HfSnS3 [Pnma], Sb on Sn's site, in the growth that favours it most by ML-r2SCAN+rVV10 with HSE06 band edges (remark: further charges may be stable) → E_f(q = -1, EF = E_VBM) 2.36 eV
monoclinic Ca2CeSnO6 [P2_1/c], chlorine dopant on an oxygen site, at the allowed chemical potentials that minimize its formation energy by ML-r2SCAN with HSE06 band edges (remark: further charges may be stable) → E_f(q = -1, EF = E_VBM) 6.67 eV
tetragonal Hf3ZrO8 [I-42m], niobium dopant on a hafnium site, at the allowed chemical potentials that minimize its formation energy by ML-r2SCAN with HSE06 band edges (remark: further charges may be stable) → E_f(q = -1, EF = E_VBM) 5.52 eV
tetragonal Ag2BeSiS4 [I-42m], silver monovacancy, at the allowed chemical potentials that minimize its formation energy by ML-r2SCAN with HSE06 band edges (remark: further charges may be stable) → E_f(q = -1, EF = E_VBM) 0.97 eV
zircon-type hafnium silicate, silicon monovacancy, at the allowed chemical potentials that minimize its formation energy by ML-r2SCAN with HSE06 band edges (remark: further charges may be stable) → E_f(q = -1, EF = E_VBM) 9.38 eV
GeSi7 [P-43m], interstitial H, in the growth that favours it most by ML-r2SCAN with HSE06 band edges (remark: further charges may be stable) → E_f(q = -1, EF = E_VBM) 3.06 eV
LaRhO3 [Pnma], In on La's site, in the growth that favours it most by ML-r2SCAN with HSE06 band edges (remark: further charges may be stable) → E_f(q = -1, EF = E_VBM) 3.14 eV
monoclinic Ag2Ga2Te3Se [C2], selenium monovacancy, at the allowed chemical potentials that minimize its formation energy by ML-r2SCAN+rVV10 with HSE06 band edges (remark: further charges may be stable) → E_f(q = -1, EF = E_VBM) 2.54 eV
triclinic ZnIn2TeSe3 [P1], gold dopant on a zinc site, at the allowed chemical potentials that minimize its formation energy by ML-r2SCAN+rVV10 with HSE06 band edges (remark: further charges may be stable) → E_f(q = -1, EF = E_VBM) 1.68 eV
AgMn2AlTe4 [I-42m], Ag on Mn's site, in the growth that favours it most by ML-r2SCAN+rVV10 with HSE06 band edges (remark: further charges may be stable) → E_f(q = -1, EF = E_VBM) 1.26 eV
monoclinic Sr2Mg3F10 [C2/m], strontium on the magnesium site, at the allowed chemical potentials that minimize its formation energy by ML-r2SCAN with HSE06 band edges (remark: further charges may be stable) → E_f(q = -1, EF = E_VBM) 10.53 eV
tetragonal Al4Sb3As [I-42m], antimony monovacancy, at the allowed chemical potentials that minimize its formation energy by ML-r2SCAN+rVV10 with HSE06 band edges (remark: further charges may be stable) → E_f(q = -1, EF = E_VBM) 3.79 eV
tetragonal indium(III) telluride [I4_1md], iodine dopant on a tellurium site, at the allowed chemical potentials that minimize its formation energy by ML-r2SCAN+rVV10 with HSE06 band edges (remark: further charges may be stable) → E_f(q = -1, EF = E_VBM) 2.52 eV
Ag3AsS4 [Pmn21], N on S's site, in the growth that favours it most by ML-r2SCAN with HSE06 band edges (remark: further charges may be stable) → E_f(q = -1, EF = E_VBM) 4.17 eV
anti-Ruddlesden–Popper Ca4Bi2O, nitrogen dopant on an oxygen site, at the allowed chemical potentials that minimize its formation energy by ML-r2SCAN+rVV10 with HSE06 band edges (remark: further charges may be stable) → E_f(q = -1, EF = E_VBM) 0.36 eV
orthorhombic MoB2O6 [Pnma], boron on the molybdenum site, at the allowed chemical potentials that minimize its formation energy by ML-r2SCAN with HSE06 band edges (remark: further charges may be stable) → E_f(q = -1, EF = E_VBM) 6.73 eV
clinopyroxene CaMgGe2O6, nitrogen dopant on an oxygen site, at the allowed chemical potentials that minimize its formation energy by ML-r2SCAN with HSE06 band edges (remark: further charges may be stable) → E_f(q = -1, EF = E_VBM) 4.88 eV
orthorhombic InGaAlSb3 [Imm2], nickel dopant on a gallium site, at the allowed chemical potentials that minimize its formation energy by ML-r2SCAN+rVV10 with HSE06 band edges (remark: further charges may be stable) → E_f(q = -1, EF = E_VBM) 2.16 eV
monoclinic scandium(III) sulfide [C2/m], cobalt dopant on a scandium site, at the allowed chemical potentials that minimize its formation energy by ML-r2SCAN with HSE06 band edges (remark: further charges may be stable) → E_f(q = -1, EF = E_VBM) 2.17 eV
hexagonal molybdenum diselenide [P6_3/mmc], tantalum dopant on a molybdenum site, at the allowed chemical potentials that minimize its formation energy by ML-r2SCAN+rVV10 with HSE06 band edges (remark: further charges may be stable) → E_f(q = -1, EF = E_VBM) 0.34 eV
tetragonal NaMg2GaTe4 [I-42m], rhodium dopant on a magnesium site, at the allowed chemical potentials that minimize its formation energy by ML-r2SCAN+rVV10 with HSE06 band edges (remark: further charges may be stable) → E_f(q = -1, EF = E_VBM) 3.05 eV
Li7SbSe2 [P-6], Ce on Se's site, in the growth that favours it most by ML-r2SCAN with HSE06 band edges (remark: further charges may be stable) → E_f(q = -1, EF = E_VBM) 4.36 eV
orthorhombic scandium(III) telluride [Fddd], magnesium dopant on a scandium site, at the allowed chemical potentials that minimize its formation energy by ML-r2SCAN+rVV10 with HSE06 band edges (remark: further charges may be stable) → E_f(q = -1, EF = E_VBM) 0.48 eV
monoclinic Cu2HgGeSeS3 [Cm], lithium dopant on a mercury site, at the allowed chemical potentials that minimize its formation energy by ML-r2SCAN with HSE06 band edges (remark: further charges may be stable) → E_f(q = -1, EF = E_VBM) 0.68 eV